# Surrogate-model predictions for known or invented materials

| Formula | Symmetry | Functional | Result |
|---|---|---|---|
| aluminum zirconium nitride AlZr4N3 | P6_3/mmc | ML-PBEsol | electrical resistivity at 300 K 53 micro-ohm cm |
| PtK2As2Se6 | P-3 | ML-r2SCAN+rVV10 | shear modulus 15 GPa |